Machine-learning estimates, not calculations

- I4/mcm TiSb2(110) on I4/mmm KAgO(101): ML-r2SCAN+rVV10 (remark: this method failed a lab check: work of separation) work of separation 0.9 J/m^2